A fitted model's guesses for real and hypothetical materials (not simulated directly).

Sr2TiTa2CrO12 (space group P3); ML-HSE06; ΔH_f: -2.83 eV atom⁻¹